Machine-learning estimates, not calculations

1. ceria (CeO2) in Fm-3m, As on Ce's site next to Cu on Ce's site: ML-predicted HSE06 hybrid DFT (remark: shallow levels aren't counted) transition level below conduction band (-1/-2) 1.67 eV
2. cubic zinc telluride, aluminum–niobium defect pair (Al_Zn–Nb_Zn): ML-estimated HSE06 hybrid DFT binding energy (positive if they attract) (between neutral defects) 0.84 eV
3. anatase titanium dioxide, silicon–vacancy defect pair (Si_O–V_Ti): ML-predicted HSE06 hybrid DFT (remark: shallow levels aren't counted) transition level above valence band (+2/0) 2.83 eV
4. monoclinic zirconia, titanium–titanium defect pair (Ti_Zr–Ti_Zr): ML-estimated HSE06 hybrid DFT (remark: shallow levels aren't counted) transition level below conduction band (-1/-2) 1.25 eV
5. ordered zinc-blende SiGe, migration of the iron interstitial, q=+3: ML-r2SCAN meta-GGA migration barrier 0.95 eV
6. La2O3 in P-3m1, Br migration by the interstitial mechanism, hexagonal, charge +3: ML-r2SCAN meta-GGA migration barrier 1.63 eV
7. wurtzite zinc oxide, beryllium–lithium defect pair (Be_Zn–Li_Zn): surrogate HSE06 hybrid DFT binding energy (positive if they attract) (Be_Zn(0) + Li_Zn(0) → Be_Zn–Li_Zn(0)) 0.52 eV
8. 3C-silicon carbide, phosphorus–sulfur defect pair (P_Si–S_C): surrogate HSE06 hybrid DFT binding energy (positive if they attract) (between neutral defects) -0.18 eV